Surrogate-model predictions

compound; space group; system; functional; result
BN; -; 0 state of Au_i, zinc-blende; ML-predicted r2SCAN; migration energy 1.21 eV
Cu2O; -; Pd interstitial with charge +2, cuprite; surrogate r2SCAN; long-range migration barrier 0.95 eV
C; Fd-3m; vacancy-assisted Be on C sites (with V_C) in charge state -1, diamond-cubic; estimated r2SCAN; migration barrier 4.63 eV
SiC; F-43m; migration of interstitial titanium, 3C, charge +1; ML-predicted r2SCAN; migration barrier 2.38 eV
zinc-blende GaAs; -; Sr_Ga with a neighbouring V_Ga in charge state -4; surrogate r2SCAN; migration barrier 2.31 eV
Y2O3; Ia-3; vacancy-mediated arsenic diffusion, bixbyite, on O's site, paired with a vacancy of O, charge +1; estimated r2SCAN; migration barrier 2.3 eV
SnO2; P42/mnm; +5 state of W atom at an interstitial site, rutile; surrogate r2SCAN; migration energy 1.44 eV
zinc-blende AlAs; -; interstitial Re atom, q = +3; ML-estimated r2SCAN; energy barrier for diffusion (excluding formation) 1.48 eV
ZrSiO4; -; interstitial Sn atoms in charge state +2, zircon-type; surrogate HSE06; energy barrier for diffusion (excluding formation) 0.79 eV
wurtzite BeO; -; Ge interstitial in the +4 charge state; ML-predicted HSE06; hopping barrier for long-range diffusion 2.78 eV
CdTe; -; interstitial C atoms in the +4 charge state, zinc-blende; ML-predicted r2SCAN; energy barrier for diffusion (excluding formation) 1.22 eV
ZrO2; -; diffusing As interstitials carrying total charge +1, monoclinic; ML-estimated r2SCAN; migration enthalpy 2.68 eV